Estimates, from a fitted model

Table. ML-estimated optical refractive index.
NaLuNiWO6 is 2.1
Na0.99H0.08Ti0.92O2 is 2.1
RbAlC2N2 is 1.6
Ti3Mg3Ga2O12 is 2.1
DyAlS3 (space group Pnma) is 2.6
Ba4HfZr3O12 is 2.1
Cs3FeF6 is 1.5
Rb5Te2HSO10 is 1.6
Ba3Sr4Ta2S3O21 is 1.8
Li2H4MoO6 is 1.6
BaSm2Ni0.4Mg0.6O5 is 2.1
Ag2CaSe2O8 is 1.8
Sb1.9Al0.1Te3 is 5.2
Ca0.02Sr0.98F2 is 1.4
Zn3Co2Si3O12 (space group Ia-3d) is 1.9
SrCl0.2Br1.8 is 1.8
Al4Ga4GeHg2S15 is 2.3
Na4CoI3O11 is 1.8
SrGd2PdO5 (space group P4/mbm) is 2.2
Ca1.03Mn0.21Cu0.63Mg0.115Fe0.015C2O6 is 1.7
PtBr2 is 2.6
K2Cr3Cd2O12 is 1.9
Li3O2Tl is 2.1
SrH4SO6 is 1.5
K0.3Na0.7IO4 is 1.7
Dy2ScNbS7 (space group Fd-3m) is 3.1
Rb2PtBr6 is 2.1
Y4Fe5FO13 is 2.2
BaPr2CuO5 (space group Pnma) is 2.2
CsFeS2O6 is 1.6
LaInSe3 is 3.1
Ca0.405Sr0.336Ba0.259F1.99H0.01 is 1.5